Source of all values: a machine-learned model estimating the named method's output, not calculations or measurements. Some random noise has been added.

The ML-estimated HSE data give the binding energy (neutral defects, positive = bound) for interstitial Hf neighboring interstitial Co in ceria (CeO2) (#225) as 0.6 eV.
Evaluating the binding energy (neutral defects, positive = bound) for a vacancy of Cd next to interstitial Ti in zinc-blende CdTe (F-43m) with ML-estimated HSE gives 3.55 eV.
The table lists the ML-estimated HSE binding energy (positive if they attract) (between neutral defects) for the phosphorus-phosphorus pair (PW–PS) in tungstenite (S2W) (P6_3/mmc) as about 0.4 eV.
With the ML-estimated HSE functional, the binding energy E_b for neutral defects (> 0 is attractive) for a Ru–Sc defect pair (Ru_i–Sc_i) in zinc telluride (ZnTe) (F-43m) works out to 1.66 eV.
Using ML-estimated HSE, we find that the binding energy (positive if they attract) (between neutral defects) for a pair made of a manganese-for-silicon substitution and a magnesium-for-nitrogen substitution (Mn_{Si}–Mg_{N}) in sinoite (Si2N2O) is 2.2 eV.
In the case of interstitial Mo next to interstitial Ni in zinc-blende AlAs (F-43m), the pair binding energy for neutral defects (positive if bound) from ML-estimated HSE is 1.5 eV.
System: a C<sub>Se</sub>-Na<sub>i</sub> pair in zinc monoselenide; functional: ML-estimated HSE; binding energy (positive if they attract) (between neutral defects): about 2.9 eV.
In ML-estimated HSE, the binding energy for neutral pair from neutral constituents (energy released on pairing) associated with a vacancy of Ga next to interstitial Pt in InGaZnO4 (P2/m, an ordered alloy) is about 7.23 eV.
